Formula & Symmetry & Functional & Remark & Result \\
\hline
lutetium telluride (Lu2Te3) & Fddd, #70 & ML-r2SCAN meta-GGA & - & high-frequency relative permittivity 8 \\
La3Au/a-ZrO2 stack & - & ML-r2SCAN meta-GGA & a learned potential made the glass; this method failed a lab check & effective work function 3.6 eV \\